Compound & Symmetry & System & Functional & Remark & ε(+1/0) − E$_{v}$ [eV] \\
\hline
Cs$_{2}$SiB$_{4}$O$_{9}$ & C2, no. 5 & vacant O site & ML-DD-RSH-CAM & further charges may be stable & 5.47 \\
ordered In$_{0.4}$Ga$_{0.6}$N & C2, no. 5 & H interstitial defect & ML-DFT-HSE06 & further charges may be stable & 1.72 \\
Ge$_{2}$As$_{2}$S$_{7}$ & Cmmm, no. 65 & As-on-S antisite defect & ML-r2SCAN with HSE06 band edges & further charges may be stable & 0.83 \\
Co$_{2}$ZnSiSe$_{4}$ & Pmn2$_{1}$, no. 31 & Zn-site Al & ML-r2SCAN with HSE06 band edges & further charges may be stable & 1.62 \\
ZnGeP$_{2}$ (ZGP) & I$\bar{4}$2d, no. 122 & Zn-site Al & ML-r2SCAN with HSE06 band edges & further charges may be stable & 1.85 \\
SrSiN$_{2}$ & I$\bar{4}$2d, no. 122 & N-site Ti & ML-PBE0 & further charges may be stable & 2.15 \\
AgInSe2 & I-42d & Sn on In's site & ML-r2SCAN+rVV10 with HSE06 band edges & further charges may be stable & 0.92 \\
SiP2 & Pbam & Te on P's site & ML-r2SCAN+rVV10 with HSE06 band edges & further charges may be stable & 1.49 \\
Y$_{3}$ONS$_{2}$ & C2/m, no. 12 & interstitial S & ML-DD-RSH-CAM & further charges may be stable & 1.37 \\
ZrS$_{3}$ (zirconium trisulfide) & P2$_{1}$/m, no. 11 & S-site La & ML-DFT-HSE06 & further charges may be stable & 1.78 \\
Ba$_{3}$(AsO$_{4}$)$_{2}$ (barium orthoarsenate) & R$\bar{3}$m, no. 166 & O-site H & ML-r2SCAN with HSE06 band edges & further charges may be stable & 3.65 \\
ZnSi23 & Pm-3n & interstitial Si & ML-DFT-HSE06 & further charges may be stable & 0.63 \\